Crystal  Space group  System  Method  Result
orthorhombic Ag2O2Pb  P212121  -  ML-r2SCAN  effective mass of the electron polaron 1.84 m0
cubic NY  Fm-3m  at 300 kelvin  ML-r2SCAN  median τ_ph (heat carriers) 9.2 ps
tetragonal Al6InSr2Ta8W8  I4/mmm  -  ML-r2SCAN  unscreened Drude plasma frequency ħω_p 3.03 eV
orthorhombic As12Ca2I5LaTe10  Immm  -  ML-r2SCAN+rVV10  elastic constant C11 56 GPa
trigonal Al5Mn3N8  P3m1  -  ML-r2SCAN  luminous transmittance T_lum for a 10 nm thin film 70.3 %
cubic Cu9Ir7Sc8Zn7  F-43m  -  ML-r2SCAN  cohesive energy E_c 4.61 eV/atom
tetragonal CrNiO6P  P42nm  -  ML-r2SCAN+U  largest sphere-integrated spin magnetisation 1.65 μB
hexagonal Tm(0001)/rhombohedral PdCoO2(01-15)  -  -  ML-r2SCAN+rVV10  shortest interatomic distance across the interface 2.08 Å
rhombohedral N5Sc2SrYZr  R3m  -  ML-r2SCAN  crystal density 5.32 g/cm3
monoclinic Cl4NaY  P2/c  -  ML-HSE06  reflectivity below the band gap 0.0588
tetragonal Ca2InPt7  P-4m2  -  ML-r2SCAN  luminous transmittance T_lum for a 10 nm thin film 22.3 %
orthorhombic As3Ba3Rh  Pnma  -  ML-r2SCAN  unscreened plasma energy (minimum over polarisation directions) 0.62 eV